* cubic xenon(100) with a face-centered cubic silver(110) overlayer, lattice match 3: ML-r2SCAN+rVV10 with HSE06 band edges (remark: this method failed a lab check) electron barrier 2.6 eV
* amorphous Hf47Co35Ta16Si2 oxide: ML-r2SCAN with HSE06's shift (remark: a learned potential made the glass; this method failed a lab check) predicted Tauc gap 4.4 eV
* CaCuAs [P63/mmc], (10-12) surface, from the bulk band edges: ML-HSE ionization potential 3.2 eV
* Sr5Ge3 on 3C-SiC(110): ML-r2SCAN with HSE06 band edges (remark: this method failed a lab check) electron barrier 0.7 eV